Surrogate-model predictions

TaSb2 (10-1)/MgWO4 (110) / ML-r2SCAN+rVV10 (remark: this method failed a lab check: work of separation) / work of separation 0.49 J/m²
K (100)/Bi2Ru2O7 (100) / ML-r2SCAN+rVV10 / work of separation 2.06 J/m²
RbLuS2 (0001)/RbHoS2 (11-20) / ML-r2SCAN+rVV10 / work of separation 0.28 J/m²
FeNi3 (100)/Hf (10-10) / ML-r2SCAN+rVV10 / work of separation 4.82 J/m²
rhombohedral CuAlO2 (01-12)/RuS2 (100) / ML-r2SCAN+rVV10 / work of separation 0.94 J/m²
P63/mmc Co(10-11) on Fd-3m YIr2(111) / ML-r2SCAN+rVV10 / work of separation 3.58 J/m²
GaAs (110)/LaGaO3 (001) / ML-r2SCAN+rVV10 / work of separation 1.43 J/m²
Ta2Ni (110)/Be (10-10) / ML-r2SCAN+rVV10 / work of separation 4.46 J/m²
V6Si5 (011)/Nb2AlC (10-10) / ML-r2SCAN+rVV10 / work of separation 2.66 J/m²
TaP (101)/AuZn (100) / ML-r2SCAN+rVV10 / work of separation 2.62 J/m²
ScB2 (10−11) (aluminium diboride structure)–Au (111) interface / ML-r2SCAN+rVV10 (remark: this method has passed no lab check, and failed one on pairs that react) / work of separation 2.69 J/m²
OsB2 (210) (ruthenium diboride structure)–Cr (110) interface / ML-r2SCAN+rVV10 (remark: this method has passed no lab check, and failed one on pairs that react) / work of separation 4.09 J/m²